Estimated by a model fitted to DFT

| crystal | method | remark | result |
|---|---|---|---|
| body-centered cubic Ta(110) on top of cubic RuTe₂(110) | ML-estimated r2SCAN+rVV10 | this method failed a lab check: work of separation | work per unit area to separate the interface into two free surfaces 3.13 J m-2 |
| interface between CuZn(110) and LiF(110) | ML-estimated r2SCAN+rVV10 | this method failed a lab check: a work of adhesion's change between two substrates | reversible work per unit area to separate the interface into two free surfaces 0.55 J m-2 |